ML estimates for materials that may not exist (not simulated directly).

Q: What does ML-r²SCAN give for K3LiV2O7 (C2221)?
A: The slope of Eg versus pressure is 7 meV/GPa.

Task: estimate the ML-r²SCAN+rVV10 result for C14H11O4Na (C2/c, #15).
Answer: estimated slope of the minimum direct gap vs. ln(V/V0) 1.5 eV

Task: estimate the ML-r²SCAN result for As3O12TiV (R3c, #161).
Answer: K 58 GPa

Task: estimate the ML-r²SCAN result for AlSe4Zr2 (P2/m, #10).
Answer: stiffness matrix element C12 30 GPa

Q: What does ML-r²SCAN + SOC give for ordered Sr0.25Ca0.75Se (P4/mmm, #123)?
A: The spin-splitting parameter α of the conduction band is 0.000 eV Å.

Task: estimate the ML-r²SCAN result for ordered ScTe0.25Se0.25S0.5 (P2/m, #10).
Answer: fraction of incident sunlight absorbed by an opaque specimen 49 %

Task: estimate the ML-r²SCAN result for Pr2MgAg3As4 (P-4m2).
Answer: minimum Drude plasma frequency over polarization directions 1.0 eV

Task: estimate the ML-r²SCAN+rVV10 result for BaCaN2Zn (Cmc21, #36).
Answer: Debye temperature ΘD based on the mean phonon frequency ⟨ω⟩ 470 K

Q: What does ML-PBEsol give for Al3Cu8Hf5 (Pm-3m, #221)?
A: The volume magnetization μ0M is 0.06 T.

Task: estimate the ML-r²SCAN result for As3CaF6La (P-4m2, #115).
Answer: phonon free energy Fph(600 K) -126 meV/atom

Q: What does ML-HSE06 give for SrCu2(PO4)2 (P-1)?
A: The real part of the refractive index is 1.7.

Q: What does ML-r²SCAN give for CGe3Mn4Sr4 (P3m1, #156)?
A: The imaginary part of the interband dielectric function at 5 eV is 6.2.

Q: What does ML-r²SCAN give for O32PbSe7Te8 (P1, #1)?
A: The highest longitudinal piezoelectric coefficient g is 195 mV m/N.

Task: estimate the ML-r²SCAN result for Ba3Co7Sn2 (R-3m, #166).
Answer: stiffness matrix element C33 96 GPa

Task: estimate the ML-r²SCAN + SOC result for C20H31F8O11Np3Zn2 (P1, #1).
Answer: spin splitting ΔCB 2 meV

Q: What does ML-r²SCAN give for Ag2CdSe4Si (C2, #5) (T = 300 K)?
A: The 50% thermal conductivity accumulation frequency is 25 cm-1.